Approximate values from a learned model for possibly hypothetical materials (not simulated directly).

ML-r2SCAN with hybrid band edges gives the a-Ti0.7Sr0.3O1.7/GaN insulator-semiconductor interface (remark: a learned potential made the glass; this method failed a lab check) an electron injection barrier of 1.18 eV.
ML-DFT-r2SCAN predicts that Ca8Sc2Rh in C2/m has an estimated band-gap energy of 0.00 eV.
ML-r2SCAN+rVV10 gives CuAu(101) in contact with antifluorite-type Na2O(110) (remark: this method failed a lab check) a work of interfacial separation per unit area of 1.07 J/m^2.
ML-DFT-HSE06 predicts that In_i in AgHg2InS4 in Pmn21 (remark: further charges may be stable) has a (+/0) level relative to the valence band maximum of 1.02 eV.
ML-r2SCAN+rVV10 gives Tl2LiAmI6 in P-1 a conduction-band effective mass of 3.9 m_0.
ML-r2SCAN+rVV10 predicts that BL AcCl3 (remark: this method failed a lab check) has a separation work of 0.290 J/m^2.
ML-r2SCAN with HSE06's shift gives amorphous Hf56Al29Si15 oxide (remark: a learned potential made the glass; this method failed a lab check) an estimated Eg (Tauc) of 5.76 eV.
ML-r2SCAN with HSE06 band edges gives In on Ge's site in BaGeTeO6 in P312 (in the growth that favours it most) (remark: further charges may be stable) a defect formation energy E^f for a mid-gap Fermi level of 1.24 eV.
ML-r2SCAN with HSE06 band edges gives Cu_i in LaSc3C3 in P-1 (in the growth that favours it most) (remark: further charges may be stable) a defect formation energy E^f for a mid-gap Fermi level of 1.44 eV.
ML-DFT-r2SCAN predicts that a (20-1)-oriented surface of La4Sc12Ni3SnAu2 in Cm has a r²SCAN adsorption energy of H of -1.15 eV.
ML-DFT-r2SCAN predicts that Sr2GdCu2AlO7 in Ima2 (remark: without LO-TO splitting) has an ω_max(Γ) of 779 cm^-1.
ML-DFT-r2SCAN gives ScPdBi in F-43m a static dielectric constant ε0 of 23.8.
ML-DFT-r2SCAN predicts that the a-HfO2/crystalline Mo3ScN4 interface (remark: a learned potential made the glass) has a work of separation W_sep without relaxation of 2.17 J/m^2.
ML-DFT-r2SCAN gives a (102)-oriented surface of ZnAu2SiSe4 in I-4 (from the bulk band edges) an ionization energy of 5.47 eV.
ML-DFT-r2SCAN gives rubidium tetrafluoroaluminate in Pmmn a high-frequency dielectric constant of 1.99.
ML-r2SCAN+rVV10 predicts that Pd(001) in contact with wurtzite-type AlN(11−20) (remark: this method failed a lab check) has a work of interfacial separation per unit area of 2.34 J/m^2.